Estimates for ideal, clean interfaces

compound; functional; remark; ideal work of separation [J/m²]
Im-3m Li(111) on R-3m PtCoO2(0001); estimated r²SCAN+rVV10; -; 5.39
hexagonal Hf (10-11) on a cubic MgPd (110) substrate; estimated r²SCAN+rVV10; -; 3.09
tetragonal CuAl2 (110) on a hexagonal LiPd (10-11) substrate; estimated r²SCAN+rVV10; -; 2.67
AgMg (110)/TiO2 (100) (rutile structure) interface; estimated r²SCAN+rVV10; this method failed a lab check: a work of adhesion's change between two substrates; 1.24